Machine-learning estimates, not calculations

* wurtzite GaN in P63mc, N on Ga's site next to interstitial Na: estimated DFT-HSE06 binding energy (positive if they attract) (N_Ga(0) + Na_i(+1) → N_Ga–Na_i(+1)) 0.84 eV
* alpha-tin monoxide, Ga substituting for Sn paired with Ag substituting for Sn (Ga_Sn–Ag_Sn): ML-DFT-HSE06 binding energy (positive if they attract) (Fermi level at the conduction band's bottom) -0.14 eV
* beta-gallium oxide, F at an interstitial site paired with Be substituting for Ga (Fᵢ–Be_Ga): ML-estimated DFT-HSE06 binding energy (positive if they attract) (Be_Ga(-1) + F_i(0) → Be_Ga–F_i(-1)) 0.62 eV
* 4H-silicon carbide in P6₃mc, no. 186, vanadium substituting for Si paired with Ga substituting for Si: surrogate DFT-HSE06 binding energy (positive if they attract) (Ga_Si(-1) + vanadium_Si(+1) → Ga_Si–vanadium_Si(0)) 0.61 eV